# Estimates from a network trained on simulations for known or invented materials (not calculations)

At the ML-r²SCAN level, the (213̄1) Tb₂Ru₁₂As₇ surface in P3̄ shows a surface energy per unit area of 1.72 J m⁻².
At the ML-r²SCAN level, Sr₄Ca₃La₄MgSn₄ in P3̄m1 shows an estimated band-gap energy of 0.00 eV.
According to ML-r²SCAN, CsNa₂NpO₅ in Immm (remark: without LO-TO splitting) has a highest-frequency Γ mode without LO–TO splitting of 749 1/cm.
According to ML-r2SCAN+rVV10 with HSE06 band edges, Fm-3m Pd(111) on Ibam SiSe2(110) (remark: this method failed a lab check) has an n-type barrier height of 0.76 eV.